# Learned estimates of DFT results for possibly hypothetical materials (not first-principles results)

- WGaLiTeO₈ [P2, no. 3]: ML-r2SCAN meta-GGA largest thickness coupling k2 0.68 %
- MgBe10Si2P10 [Ima2]: ML-r2SCAN meta-GGA largest thickness coupling k2 0.63 %
- CaSrP₂ [P6̄2m, no. 189]: ML-r²SCAN+rVV10 and r²SCAN largest thickness coupling k2 0.19 %
- melilite-type ZnBa₂Ge₂O₇: ML-r2SCAN meta-GGA largest thickness coupling k2 0.06 %